Output of a DFT surrogate for known or invented materials (not first-principles results).

We ran ML-r²SCAN+rVV10 on triclinic CsTcHBr6 (P-1) and found that its electron effective mass is 9.6 m_e.

We ran ML-r²SCAN on trigonal BaCa2F6 (P-31m) and found that its high-frequency dielectric constant is 2.02.

When the (10-11) surface of NaSc3Se4 (P63/mmc) is calculated with ML-r²SCAN, the vacuum work function is 3.14 eV.

When monoclinic RhAg2Ga8 (C2/m) is calculated with ML-r²SCAN, the estimated band-gap energy is 0.00 eV.

We ran ML-r²SCAN on Nd2SiO5 (P21/c) and found that its formation energy from the elements is -3.55 eV atom⁻¹.

We ran ML-r²SCAN on the amorphous SiO2/HfO2 interface modified by an oxide layer of 50 at.% C and 50 at.% W on a cation basis (remark: a learned potential made the glass; this method failed a lab check; the HfO2 is largely crystalline) and found that its shift in threshold voltage is -0.342 V.

We ran ML-r²SCAN on Ba5Ca24B4Pt4 (Pmm2) and found that its B0 is 19.5 GPa.

When tetragonal Ra8HfTiMn4Sn2O22 (I4/mmm) is calculated with ML-r²SCAN, the formation energy from the elements is -2.71 eV atom⁻¹.

We ran ML-r²SCAN+rVV10 on the (001) facet of tetragonal Y5HgTe4 (I4/m) and found that its surface energy per unit area is 0.68 J/m².

We ran ML-r²SCAN on Ta2TcC (I41/amd) and found that its shear modulus is 133 GPa.

When the (110) facet of orthorhombic SiSe2 (Pnma) is calculated with ML-r²SCAN, the surface energy per unit area is 0.08 J/m².

We ran an ML model of a dielectric-dependent hybrid + SOC on LaGaO3/KTaxSb1−xO3 (x = 0.5) on a (001) KNbO3 substrate (remark: this method failed a lab check) and found that its ΔEc (second layer relative to the first layer) is -0.84 eV.